Formula, Symmetry, Functional, Result
Rb2SiTeSeS, C2/m, ML-DFT (r2SCAN), static dielectric constant 7
Nb6AlCdNiGe, P4mm, ML-DFT (r2SCAN), formation energy -0.2 eV/atom